Source of all values: a machine-learned model estimating the named method's output, not calculations or measurements. Some random noise has been added.

The ML-HSE06 hybrid DFT functional places the binding energy Eb for neutral pair from neutral constituents (energy released on pairing) for the (Pt_Si + Ru_i) complex in zircon (ZrSiO4) at about 5.3 eV.
Our ML-HSE06 hybrid DFT estimate of the association energy for neutral pair from neutral constituents (positive means attraction) for a defect pair of Ag in an interstitial position and C on the Se site in zinc-blende SeZn is 2.68 eV.
With ML-HSE06 hybrid DFT, the binding energy E_b (positive if bound) for neutral defects for an antimony–lithium defect pair (Sb_S–Li_i) in zinc-blende ZnS is 2.90 eV.
Question: For the O–Ge complex (Oᵢ–Ge(N)) in sinoite (disilicon dinitride oxide), what is the complex binding energy (neutral pair from neutral constituents, isolated defects minus complex) in ML-HSE06 hybrid DFT? Answer: about 1.8 eV.
What does ML-HSE06 hybrid DFT give for the binding energy of the complex (positive means attraction) for neutral defects of a F dopant on an As site adjacent to a Zn dopant on an Al site in B3 AlAs? 2.3 eV.
The ML-HSE06 hybrid DFT prediction for the pairing energy (positive means attraction) for neutral pair from neutral constituents of a vacancy of O next to C on Mg's site in MgO (Fm-3m) is 2.24 eV.
Checked the ML-HSE06 hybrid DFT complex binding energy (positive = bound) for neutral pair from neutral constituents for interstitial Mn next to interstitial Mo in anatase TiO2 (I41/amd) and got 0.3 eV.
For titanium-site lanthanum neighboring strontium-site barium in tetragonal strontium titanium trioxide (I4/mcm), ML-HSE06 hybrid DFT gives the complex binding energy (neutral defects, > 0 is attractive) as about 0.2 eV.
The ML-HSE06 hybrid DFT prediction for the pair binding energy (neutral pair from neutral constituents, positive = bound) of the tantalum-chromium pair (Ta_Si–Cr_i) in ZrSiO4 (zirconium silicate) (I4_1/amd) is 0.91 eV.
